Estimates, from a fitted model

# ML-estimated refractive index n; ML-estimated melting point [kelvin]; ML-estimated modulus of rigidity [gigapascals]; ML-estimated band gap [eV]
KFC2N2 1.46, 390, 6.0, 5.22
Er4N2Se2O 2.53, 2070, 48.9, 2.24
In2PdTe2S2O14 (space group #2) 1.86, 986, 22.6, 2.78
PbIn6S10 2.87, 1208, 24.4, 1.83
Hf3ScFe2Ag6F27 1.57, 887, 19.3, 3.62
GeBi6Se11 4.98, 954, 19.4, 0.48
LiBr0.9Cl0.1 1.77, 801, 16.5, 7.32
Cs2Ni2Cr3O12 1.94, 1188, 19.5, 1.63
NiGeO3 2.02, 1886, 95, 3.77
SrLaCoSe4 2.81, 1435, 24.3, 1.13
AgI0.61Cl0.39 2.15, 665, 5.8, 2.47
Ag3RuBr6 2.37, 645, 7.6, 1.30
Sb2GeO5 2.05, 1061, 29.6, 3.72
CsSrGaSi2O7 1.64, 1637, 34.9, 6.00
Cs2RuBr6 2.12, 785, 5.7, 1.46
Ba2NbO3(AsO4) (space group Cm) 1.85, 1586, 33.9, 3.93